ML estimates for possibly hypothetical materials:

When ZnNi2SbPbF11 in P-1 is calculated with ML-r2SCAN+U, the conduction-band effective mass is 2.9 m₀.
When LiBaLuSe3 in Cmcm is calculated with ML-r2SCAN+rVV10, the hole effective mass is 0.73 m₀.
When amorphous Hf0.61Al0.22Sc0.09Y0.08O0.722N0.722 is calculated with ML-r2SCAN with HSE06's shift (remark: a learned potential made the glass; this method failed a lab check), the estimated Tauc band gap is 3.41 eV.
When WC/SiGe(110) is calculated with ML-r²SCAN, the interface energy per unit area is 2.44 J/m^2.
We ran ML-HSE06 + spin-orbit coupling on the GaAs/GaP heterojunction on InP(001) (remark: this method failed a lab check) and found that its CBO (GaP − GaAs) is 0.13 eV.
When Li2Pb3PuS6(001) surface in C2/m (from the bulk band edges) is calculated with ML-HSE06, the VBM depth below vacuum is 4.82 eV.
We ran ML-r2SCAN0 on EuBO3 in Pnma and found that its static dielectric constant κ is 11.1.
We ran ML-r2SCAN+rVV10 with HSE06 band edges on orthorhombic AgCd2GaS4(100) with a tetragonal NbGa3(101) overlayer, fit 2 (remark: this method failed a lab check) and found that its n-type Schottky barrier is 0.44 eV.
When BaRe4PbO16 in P31m is calculated with ML-r²SCAN, the conduction-band effective mass is 6.4 m₀.
We ran ML-r2SCAN+rVV10 on Y3Si4Bi2B2 in Pm and found that its formation energy per atom is -0.51 eV/atom.
When Ho4MnPd in I4/mcm is calculated with ML-r²SCAN, the shear modulus of elasticity is 17.1 GPa.
When MgNiRuSi2 in I-4m2 is calculated with ML-r²SCAN, the shear modulus of elasticity is 68 GPa.